Surrogate-model predictions

At the surrogate HSE06 hybrid DFT level, the nitrogen interstitial complexed with an oxygen substitutional (Nᵢ–O_C) in carbon (C) (space group Fd3̄m, #227) (remark: shallow levels aren't counted) shows a (-1/0) level's depth below the conduction band minimum of 1.41 eV.